Q: What does ML-HSE06 + spin-orbit coupling give for ZnS0.6875Te0.3125/MgS on GaAs(110) (remark: this method failed a lab check)?
A: The band offset VBM(ZnS0.6875Te0.3125) − VBM(MgS) is 2.0 eV.

Q: What does ML-r2SCAN meta-GGA give for NpCo2Sr2S5 (C2/m, monoclinic)?
A: The mh is 3.1 m_0.

Q: What does ML-HSE06 + spin-orbit coupling give for the InxAl1−xAs (x = 0.5)/In0.6875Ga0.3125As0.375P0.625 interface, (001) orientation, at the in-plane lattice constant of GaAs (remark: this method failed a lab check)?
A: The band offset CBM(In0.6875Ga0.3125As0.375P0.625) − CBM(In0.5Al0.5As) is -0.3 eV.

Q: What does ML-r2SCAN on a learned potential's paths give for germanium vacancy migration in Sn3Ge19Si4 (R3, rhombohedral) (path: the easiest)?
A: The Em is 0.5 eV.